Values estimated by a neural network for materials that may not exist

crystal & space group & case & method & remark & result \\
\hline
monoclinic AgAlSeS & Cc & - & ML-DFT-r2SCAN & - & static ε$_{r}$ 8 \\
tetragonal Mo$_{2}$B(101)/orthorhombic Na$_{2}$PtO$_{2}$(011) interface & - & - & ML-r²SCAN+rVV10 with HSE06 band edges & this method failed a lab check & barrier height Φ$_{Bn}$ 1.1 eV \\
NbPtBe & Pnma & - & ML-DFT-r2SCAN & - & modulus of rigidity (G) 85 GPa \\
tetragonal Sm$_{2}$BeGa$_{2}$O$_{7}$ & P$\bar{4}$2$_{1}$m & neutral vacancy on the O sublattice, oxygen-rich environment & ML-DFT-r2SCAN & - & E$_{f}$ 4.3 eV \\